Estimated by a model fitted to DFT

With ML-HSE, we obtain for a N vacancy defect neighboring an Y atom occupying a Si lattice site in beta-silicon nitride an E_b (> 0 is attractive) for Y_Si⁻ + Vac_N³⁺ -> (Y_Si–Vac_N)²⁺ of 4.15 eV.
With ML-estimated HSE, we obtain for a substitutional Pd dopant neighboring a substitutional As dopant in diamond cubic silicon an E_b (> 0 is attractive) for As_Si⁺ + Pd_Si⁰ -> (As_Si–Pd_Si)⁺ of 0.46 eV.
Calculations on a Li interstitial neighboring a Si atom occupying a N lattice site in wurtzite aluminum nitride (P6₃mc) with ML-predicted HSE yield an E_b (> 0 is attractive) for Si_N³⁺ + Liᵢ⁺ -> (Si_N–Liᵢ)⁴⁺ of -0.63 eV.
With ML-estimated HSE, we obtain for a C interstitial neighboring a Mg atom occupying a Sr lattice site in tetragonal STO (I4/mcm) an E_b (> 0 is attractive) for Mg_Sr⁰ + Cᵢ⁰ -> (Mg_Sr–Cᵢ)⁰ of 0.72 eV.